Estimates, from a fitted model

Each compound, then its ML-estimated Debye temperature [K]
Be1.1Ba1.9As2: 232
Ru4Sr7Br2O15: 346
MgTa6Ge6: 371
PdSmP2: 328
EuNaP2C2O7F3: 317
Zr2.13Ni2Sn0.87: 351
Sm2Fe4Mg17: 343
YPt4Ge2: 234
BiTb3: 173
YGa2Co2: 347
BaRu2Sb2: 236
Os0.36Ru0.64: 513
Li5Sn3N6: 578
LiDyAs2: 280
Au0.26Pt0.74Ge2: 242
Cu0.5Sr0.5Cl3P: 190